Properties predicted by machine learning for materials that may not exist (not calculations):

HgCsHCl$_{6}$ (Cm) was studied in ML-r2SCAN shifted to the HSE06 gap, where its direct absorption coefficient at 589 nm equals 0.0 per μm.

Within ML-r²SCAN, NiAu$_{2}$Ba$_{2}$SeF$_{2}$ (Fddd) is found to have a predicted change in band gap per unit volumetric strain of 1.32 eV.